Machine-learning estimates, not calculations

Pa-3 CuS2(100) on I4/mmm Bi2O2Se(101) by surrogate r2SCAN+rVV10 (remark: this method failed a lab check: work of separation) => work per unit area to separate the interface into two free surfaces 0.4 J/m^2
Pnnm NiSb2(010) on Fm-3m NiSi2(110) by surrogate r2SCAN+rVV10 => work per unit area to separate the interface into two free surfaces 1.5 J/m^2
Pbcn Mo2C(010) on Pnma BaBr2(100) by surrogate r2SCAN+rVV10 (remark: this method failed a lab check: work of separation) => work per unit area to separate the interface into two free surfaces 1.3 J/m^2
P213 PtAl(111) on P213 RhSi(111) by surrogate r2SCAN+rVV10 => work per unit area to separate the interface into two free surfaces 4.3 J/m^2
I4/mmm SrGa4(112) on P6/mmm NbAu2(11-20) by surrogate r2SCAN+rVV10 => work per unit area to separate the interface into two free surfaces 2.4 J/m^2
P-62m TaN(10-11) on P-6m2 NbN(10-11) by surrogate r2SCAN+rVV10 => work per unit area to separate the interface into two free surfaces 3.5 J/m^2
interface between TiAl(101) and B-ended Ta2B(001) by surrogate r2SCAN+rVV10 (remark: this method has passed no lab check, and failed one on pairs that react) => reversible work per unit area to separate the interface into two free surfaces 4.4 J/m^2
Pnma BaCO3(101) on I41/a CaWO4(001) by surrogate r2SCAN+rVV10 => work per unit area to separate the interface into two free surfaces 0.7 J/m^2
Pnma Cr3C(001) on I4/mmm TiAl3(112) by surrogate r2SCAN+rVV10 => work per unit area to separate the interface into two free surfaces 4.5 J/m^2
Pnma IrGe(011) on Pm-3m Sc3InN(100) by surrogate r2SCAN+rVV10 => work per unit area to separate the interface into two free surfaces 3.1 J/m^2
Fm-3m InTe(110) on Cmcm ZrSi(010) by surrogate r2SCAN+rVV10 => work per unit area to separate the interface into two free surfaces 1 J/m^2
P63/mmc Tc(10-11) on Fd-3m ScNi2(100) by surrogate r2SCAN+rVV10 => work per unit area to separate the interface into two free surfaces 4.4 J/m^2
Fm-3m TbTe(100) on Pm-3m FeRh(100) by surrogate r2SCAN+rVV10 => work per unit area to separate the interface into two free surfaces 2.5 J/m^2
P-6m2 WN(0001) on F-43m SiC(110) by surrogate r2SCAN+rVV10 (remark: this method failed a lab check: work of separation) => work per unit area to separate the interface into two free surfaces 4.5 J/m^2
Pmn21 Ag3PS4(010) on I-42d CuPN2(110) by surrogate r2SCAN+rVV10 => work per unit area to separate the interface into two free surfaces 0.8 J/m^2
P6322 Ni3N(11-21) on P-6m2 WC(10-10) by surrogate r2SCAN+rVV10 => work per unit area to separate the interface into two free surfaces 4.1 J/m^2
R-3 CaMgC2O6(10-11) on Fm-3m BaF2(110) by surrogate r2SCAN+rVV10 => work per unit area to separate the interface into two free surfaces 0.6 J/m^2
I4/mmm Sr2ZnN2(001) on P-3m1 BaMg2P2(0001) by surrogate r2SCAN+rVV10 => work per unit area to separate the interface into two free surfaces 1.3 J/m^2
P42/mnm IrO2(100) on Fm-3m Al(110) by surrogate r2SCAN+rVV10 => work per unit area to separate the interface into two free surfaces 4.5 J/m^2
Cmcm HfGe2(010) on Cmc21 Bi2GeO5(110) by surrogate r2SCAN+rVV10 (remark: this method failed a lab check: work of separation) => work per unit area to separate the interface into two free surfaces 2 J/m^2
Au(001) on RhSi(001) (FeSi structure) by surrogate r2SCAN+rVV10 (remark: this method has passed no lab check, and failed one on pairs that react) => reversible work per unit area to separate the interface into two free surfaces 2.4 J/m^2
Pm-3m FeRh(100) on P-4m2 HgCdTe2(001) [zincblende (100)] by surrogate r2SCAN+rVV10 (remark: this method failed a lab check: work of separation) => work per unit area to separate the interface into two free surfaces 2 J/m^2
Pnma Ir2Si(001) on Cmcm CrB(111) by surrogate r2SCAN+rVV10 => work per unit area to separate the interface into two free surfaces 3.8 J/m^2
interface between Au(001) and Al-ended LiAlO2(101) by surrogate r2SCAN+rVV10 (remark: this method failed a lab check: a work of adhesion's change between two substrates) => reversible work per unit area to separate the interface into two free surfaces 0.9 J/m^2